Compound; Space group; Method; Interband imaginary permittivity ε″ at 2 eV
monoclinic Ti2Ni2Cu3; C2/m, #12; ML-r2SCAN; 24.6